Surrogate-model predictions

- wurtzite GaN (P63mc), one Ca atom in place of a host Ga atom next to C substituting for N: ML-estimated HSE06 (remark: shallow levels aren't counted) ε(+4/+2) measured down from the conduction band edge 2.58 eV
- ceria (CeO2) (Fm-3m), Fe_Ce-N_i pair: ML-HSE06 (remark: shallow levels aren't counted) ε(+2/+1) above the valence band maximum 1.38 eV
- Al2O3, interstitial As carrying total charge 0, corundum: estimated r2SCAN energy barrier for diffusion (excluding formation) 1.61 eV
- 4H-SiC, Bi on Si's site next to F on C's site: ML-HSE06 reaction energy gain for Bi_Si(-1) + F_C(+1) → Bi_Si–F_C(0) 2.5 eV
- cubic BN, Mo_B-S_N pair: ML-predicted HSE06 (remark: shallow levels aren't counted) depth of the +4/+3 level below the CBM 5.4 eV
- ordered crystalline indium gallium zinc oxide, migration of the vanadium interstitial, q=+2: estimated r2SCAN meta-GGA migration barrier 1.09 eV
- diamond, substitutional Ge on the C sublattice paired with a vacancy on the C site: estimated HSE06 association energy for Ge_C(0) + v_C(-1) → Ge_C–v_C(-1) 6.71 eV
- rhombohedral perovskite LaAlO3, In on Al's site next to Y on La's site: estimated HSE06 complex binding energy with E_F at the valence band's top 0.05 eV
- monoclinic ZrO2, nearest-neighbour pair of Ca substituting for Zr and one Lu atom in place of a host Zr atom: estimated HSE06 binding energy of the -3 complex -0.31 eV
- wurtzite AlN, W in place of one Al atom beside a Sc atom occupying an Al site: ML-HSE06 binding energy (positive if they attract) (Sc_Al(0) + W_Al(+2) → Sc_Al–W_Al(+2)) 0.06 eV
- anatase TiO2, Hf on Ti's site next to Mg on Ti's site: ML-HSE06 (remark: shallow levels aren't counted) 0/-2 transition level relative to the CBM (downward) 2.5 eV
- α-quartz SiO2, complex of one Cu atom in an interstitial position and the Cu interstitial at nearest-neighbour separation: ML-predicted HSE06 (remark: shallow levels aren't counted) transition level above valence band (0/-2) 7.12 eV
- zinc-blende GaAs, F on As's site next to Te on As's site: surrogate HSE06 (remark: shallow levels aren't counted) ε(+1/-1) measured down from the conduction band edge 0.32 eV
- zinc-blende SiGe, Be interstitial adjacent to substitutional Sb on the Si site, an ordered alloy: ML-estimated HSE06 binding energy for E_F pinned at mid-gap 0.22 eV
- Si2N2O (Cmc21), B interstitial with charge +1, orthorhombic: ML-predicted r2SCAN diffusion barrier 1.58 eV
- rutile GeO2, bromine on the oxygen site paired with antimony substituting for germanium: ML-estimated HSE06 (remark: shallow levels aren't counted) energy of the +2/0 transition below the conduction band bottom 0.02 eV
- cassiterite (SnO2), Cl_O-Cu_Sn complex: surrogate HSE06 (remark: shallow levels aren't counted) CBM-referenced depth of ε(+2/+1) 2.66 eV
- m-HfO2, Se_O substitution next to W substituting for Hf: estimated HSE06 (remark: shallow levels aren't counted) CBM-referenced depth of ε(-1/-3) 0.32 eV
- fluorite CaF2, one Br atom in place of a host F atom paired with an interstitial H atom at nearest-neighbour distance: ML-estimated HSE06 binding energy (positive if they attract) (Br_F(0) + H_i(-1) → Br_F–H_i(-1)) 0.34 eV
- β-Ga2O3 (C2/m), Cu_i interstitial next to a gallium interstitial: ML-predicted HSE06 (remark: shallow levels aren't counted) distance of the +5/+4 level below the conduction band 3.01 eV
- BAs, Ca atom at an interstitial site in the +2 charge state, zinc-blende: ML-r2SCAN migration barrier 1.98 eV
- α-stannous oxide, vanadium interstitial complexed with a cadmium substitutional on tin: surrogate HSE06 E_bind for Cd_{Sn}^{2-} + vanadium_{i}^{3+} → (Cd_{Sn}–vanadium_{i})^{1+} (> 0 is attractive) 2.11 eV
- hexagonal La2O3, 1NN complex of a single B atom replacing La with one F atom in place of a host O atom: ML-estimated HSE06 (remark: shallow levels aren't counted) thermodynamic charge transition level (-3/-4) from the valence band 5.26 eV
- bixbyite Y2O3, B on Y's site next to S on O's site: ML-estimated HSE06 (remark: shallow levels aren't counted) transition level above valence band (+2/0) 2.06 eV